# ML estimates for known or invented materials (not first-principles results)

With ML-DFT-r2SCAN, we obtain for HfCdS3 [R-3] a hole eff. mass of 0.84 m₀.

Calculations on Na2Tl2BCl2O2 [Pbcm] with ML-r2SCAN+rVV10 yield a hole eff. mass of 1.52 m₀.

With ML-r2SCAN+rVV10, we obtain for C11H11BrO2S [P-1] a hole eff. mass of 8.2 m₀.

Calculations on Ni3Sb2O8 [P-1] with ML-r2SCAN+U yield a hole eff. mass of 7.0 m₀.

Calculations on Y2NF3 [P42/mcm] with ML-DFT-r2SCAN yield a hole eff. mass of 1.15 m₀.

With ML-DFT-r2SCAN, we obtain for Li2LaNpO2S2 [P4mm] a hole eff. mass of 9.4 m₀.

Calculations on C10H10O4Te2 [C2/c] with ML-r2SCAN+rVV10 yield a hole eff. mass of 2.15 m₀.

Calculations on CeCaTl2S4 [P2/m] with ML-r2SCAN+rVV10 yield a hole eff. mass of 0.65 m₀.

With ML-r2SCAN+rVV10, we obtain for Bi4Ca3Sr3As8 [Pca21] a hole eff. mass of 0.36 m₀.

With ML-r2SCAN+rVV10, we obtain for Pa2Pb3Se8 [C2/m] a hole eff. mass of 0.89 m₀.

Calculations on In2GeS4 [C2/m] with ML-HSE06 with spin-orbit coupling where it matters, averaged at 300 K, over all directions yield an average effective mass of holes with the HSE06 hybrid functional of 0.39 m₀.

With ML-DFT-r2SCAN, we obtain for MgBeGeO4 [Pnma] a hole eff. mass of 2.88 m₀.

With ML-DFT-r2SCAN, we obtain for CuRb3Ge4 [Pmmn] a hole eff. mass of 0.70 m₀.

With ML-HSE06 with spin-orbit coupling where it matters, averaged at 300 K, we obtain for Zr2HfCa3N6 [C2/m] (carriers: holes) an average effective mass of holes with the HSE06 hybrid functional of 0.54 m₀.

Calculations on HgAgTeO3 [Iba2] with ML-r2SCAN+rVV10 yield a hole eff. mass of 2.31 m₀.

With ML-DFT-r2SCAN, we obtain for Rb2Cu2TeS [Immm] a hole eff. mass of 0.71 m₀.

Calculations on Na2O [Fm-3m] with ML-r2SCAN+rVV10 yield a hole eff. mass of 6.2 m₀.

With ML-DFT-r2SCAN, we obtain for Mg3(BO3)2 [R-3c] a hole eff. mass of 3.01 m₀.

With ML-DFT-r2SCAN, we obtain for NbBiO4 [Pnc2] a hole eff. mass of 1.64 m₀.

Calculations on AgZnVO4 [I-4] with ML-DFT-r2SCAN yield a hole eff. mass of 4.8 m₀.

Calculations on Li2In4SiS11 [P3m1] with ML-DFT-r2SCAN yield a hole eff. mass of 2.36 m₀.

With ML-r2SCAN+rVV10, we obtain for K5ICl4 [C2/m] a hole eff. mass of 2.58 m₀.

Calculations on Bi2SrF8 [C2/m] with ML-DFT-r2SCAN yield a hole eff. mass of 1.98 m₀.

With ML-r2SCAN+U, we obtain for Mo2WO6 [P42/mnm] a hole eff. mass of 2.82 m₀.

With ML-r2SCAN+rVV10, we obtain for In4Mg3Y6Te12Se6 [C2/m] a hole eff. mass of 0.76 m₀.

With ML-r2SCAN+rVV10, we obtain for NaTaBr6 [C2/c] a hole eff. mass of 3.04 m₀.

With ML-r2SCAN+U, we obtain for C28H20N2O4 [P-1] a hole eff. mass of 7.3 m₀.

With ML-DFT-r2SCAN, we obtain for MoLi3O5 [R-3m] a hole eff. mass of 6.6 m₀.

Calculations on NiP3H13B2 [Cmcm] with ML-r2SCAN+rVV10 yield a hole eff. mass of 1.95 m₀.

With ML-DFT-r2SCAN, we obtain for TaAg2SbO6 [Fddd] a hole eff. mass of 4.0 m₀.

Calculations on Bi2Ga4O9 [P21212] with ML-r2SCAN+rVV10 yield a hole eff. mass of 5.4 m₀.

Calculations on K2RuTe3S12 [R-3m] with ML-DFT-r2SCAN yield a hole eff. mass of 2.29 m₀.